These calculated values have been blurred a little, so none is exact

Within approximate HSE06, a missing O atom beside a Ti atom occupying a Hf site in ferroelectric orthorhombic HfO2 is found to have a binding energy at E_F = the conduction band's bottom of 0.05 eV.